C<sub>32</sub>H<sub>28</sub>Cl<sub>2</sub>CuN<sub>4</sub> (space group P-1, #2), H diffusion via vacancies, ion charge: 1, path: the easiest
functional: ML-HSE06 on a learned potential's paths
migration barrier: 0.77 eV